Neural-network predictions for materials that may not exist (not first-principles results):

| crystal | method | remark | result |
|---|---|---|---|
| non-crystalline S-Si (11 at.% Si, balance S) | ML-HSE06 | a learned potential made the glass | estimated E_g excluding tail states 3.42 eV |
| amorphous Si43Al32Ta25 oxynitride with 20% N | ML-HSE06 | a learned potential made the glass | estimated band gap E_g including band-tail states 3.82 eV |